Predictions of a model fitted to DFT for real and hypothetical materials (not simulated directly)

We ran ML-r2SCAN+U on CaMg3Sc8Fe4O24 (#107) and found that its abs(P(E_F)) is 96.9 %. We ran ML-r2SCAN meta-GGA on NaCO2N5 (#14) and found that its predicted derivative of the band gap with respect to ln V is 0.89 eV. When the InP–Al0.625Ga0.375As0.125Sb0.875 heterointerface, (001) orientation, at the in-plane lattice constant of InP is calculated with ML-HSE06 with spin–orbit coupling, the predicted E_g(InP) is 1.37 eV. We ran ML-r2SCAN with spin–orbit coupling on GeO(SeO4) (#15) and found that its SOC-induced valence-band spin splitting is 0.00 meV. We ran ML-r2SCAN+rVV10 shifted to the HSE06 gap on Cs3Y3ZrSe8 (R-3m) and found that its birefringence at a wavelength of 589 nm is 0.233. When Nb2RhIr6 (C2/m) is calculated with ML-r2SCAN meta-GGA, the absorptive part of the interband relative permittivity at 2 eV is 38.8. We ran ML-r2SCAN meta-GGA on Zr14Mn26Ni7Rh (#5) and found that its product of bulk resistivity and mean free path (ρ_0λ) along the optimal axis is 29.9 ×10⁻¹⁶ Ω m². When Ca2Ni4MnAs3 (#115) is calculated with ML-r2SCAN meta-GGA, the absorptive part of the interband relative permittivity at 5 eV is 6.75. When Sr9Sc8Co2As12Pd12 (#38) is calculated with ML-r2SCAN meta-GGA, the average interband ε₂ between 800 and 2500 nm is 14.9. We ran ML-r2SCAN meta-GGA on Fe2Bi3As3C12N12 (#162) and found that its energy offset ΔE to the next same-spin valence band is 0.012 eV. When amorphous indium-arsenic (73 at.% In and 27 at.% As) is calculated with ML-r2SCAN+rVV10 (remark: a learned potential made the glass), the average number of nearest neighbors per atom is 5.2. We ran ML-r2SCAN shifted to the HSE06 gap on NaAu(IO3)4 (C2) and found that its refractive index at 589 nm is 2.11. When Nb(110) on YSi(111) (CrB structure) is calculated with ML-r2SCAN+rVV10 (remark: this method failed a lab check), the work of adhesion (lesser of the work of separation and twice the metal surface energy) is 3.11 J m⁻². We ran ML-r2SCAN+rVV10 on Mg8Cd4Te8Se3S (C2/c) and found that its phonon contribution to the Helmholtz free energy (T = 50 K) is 26.7 meV/atom. When AgCu(SO4)2 (#15) is calculated with ML-r2SCANh, the predicted band gap with SOC is 1.12 eV. We ran ML-r2SCAN shifted to the HSE06 gap on CaGe2S5 (C2) and found that its birefringence at a wavelength of 589 nm is 0.110. We ran ML-r2SCAN+rVV10 on KHB2S4 (P21/c) and found that its phonon contribution to the Helmholtz free energy (T = 200 K) is 71.4 meV/atom. When SrNiPdZn2 (#119) is calculated with ML-r2SCAN meta-GGA, the absorptive part of the interband relative permittivity at 1.5 eV is 22.3. When La24ScTi7O48 (Cm) is calculated with ML-r2SCAN+U and HSE06, the piezoelectric coefficient d_33 maximized over crystal orientation is 3.7 pC/N. When V9Sn7Pt5Au (#123) is calculated with ML-r2SCAN meta-GGA, the resistivity–mean free path product along the worst axis is 63 ×10⁻¹⁶ Ω m². We ran ML-HSE06 hybrid DFT on NaLaSe2 (#166) and found that its predicted lowest direct bandgap is 3.36 eV. When GdHoFeMo (#63) is calculated with ML-r2SCAN meta-GGA (remark: 4f moments left out), the saturation magnetization is 0.557 T. When C6H18Cl4P2Ce (#14) is calculated with ML-r2SCAN+rVV10, the ΔH_f (incl. SOC) is -0.52 eV per atom. When the (100) face of Mg2AuGe (#123) is calculated with ML-r2SCAN meta-GGA, the isotropic part of the surface stress tensor (positive for tension) is 0.84 N/m.